triclinic Sn₆Sr₂BaN₆ (P1̄) by ML-r2SCAN meta-GGA → compression modulus 43.2 GPa
rhombohedral Sc₄Ag₃LiS₈ (R3̄m) by ML-r2SCAN meta-GGA → compression modulus 73 GPa